Estimates, from a fitted model

# ML-estimated atomic volume [Å³]; ML-estimated volume modulus [GPa]; ML-estimated thermal conductivity [W/(m K)]
CsBrN4, 26, 13.2, 0.92
PbBr4, 36, 11.3, 0.55
Al0.9Ga1.1O3 [R-3c], 9.1, 232, 12.0
Na4S3Si3Se4N3O10, 17.2, 26.8, 1.49
HfMg2Ir0.6Os0.4, 18.8, 109, 19.2